These calculated values have been blurred a little, so none is exact

approximate HSE06 gives an Al–Li defect pair (Al_{Hf}–Li_{i}) in monoclinic HfO2 (remark: some electrons of Al_Hf–Li_i(-1) may be the host's own) a (−/0) acceptor level above the valence band of 5.91 eV.
approximate HSE06 predicts that a Ca atom occupying a Ga lattice site (CaGa) in wurtzite GaN has a (0/+) donor level above the valence band of -0.35 eV.
approximate HSE06 gives a Si–vacancy defect pair (SiHf–VZr) in HfZrO4 [Pc, no. 7] (an ordered alloy) (remark: the host may rearrange around Si_Hf–v_Zr(-1); Si_Hf–v_Zr(-4) may not be converged; Si_Hf–v_Zr can rearrange into a lower defect) a (4−/−) transition level above the valence band of 1.46 eV.
approximate HSE06 predicts that a Nb–vacancy defect pair (NbZr–VO) in monoclinic ZrO2 has a (3−/2−) triple acceptor level above the valence band of 5.34 eV.
approximate HSE06 gives a F–F defect pair (FO–FO) in quartz (SiO2) [P3_221, no. 154] a (2−/0) transition level above the valence band of 7.15 eV.
approximate HSE06 gives a C–vacancy defect pair (CB–VB) in BN [F-43m, no. 216] a binding energy Eb for C_{B}⁺ + Vac_{B}⁻ -> (C_{B}-Vac_{B})⁰ (isolated defects minus complex) of 1.05 eV.